Estimates, from a fitted model

ML-estimated heat conductivity [W/(m K)]:
Fe₃Se₃Tl is 1.1
HI₁₀In₃ is 0.46
EuLiAsIn3Sb3 is 1.4
BeBiNa is 7.0
Ge0.95Se0.8S0.2 is 1.4
CaMg₂P₂ is 6.7
GaTi₄ is 7.3
O₇P₂Pt₂ is 10
As₂NbPt is 7.6
Hf0.8Ti0.2CoSb is 9
AuO (F-43m) is 8
MgMnSb2 is 11
Ag4Sb3AsS8 is 0.32
RuSb₃Tb is 7.8
NO₈Ta₄ is 3.0
O₄OsSr₂ is 6.5
PrCoAs is 3.2
Al₂GeO₅ is 8
GaP₂ is 7.5
PTaRu is 9
NaCl₀.₈Br₀.₂ is 3.2
BrOSb is 1.5
ClSe₄Sn₃ is 0.8
AlAsF₉Tl is 1.2
Gd₃InO₆ is 4.4
O₂SZr is 5.6
Cu₂O₄Ta is 2.0
LiY0.8Lu0.2F4 is 4.5
Cd₀.₉₈Hg₀.₀₂Te is 3.2
Mn₀.₀₁₈Al₂Ca₂.₈₈Fe₀.₀₉Si₃Ru₀.₀₁₂O₁₂ is 6.7
NaS₁₂V₄Y is 1.8
CdMoO₆Tb₂ is 2.4